Estimated by a model fitted to DFT

[estimated r²SCAN+rVV10] Li₂O(111) deposited on CaZnF₄(101): ideal work of separation (W_sep) = 0.9 J/m^2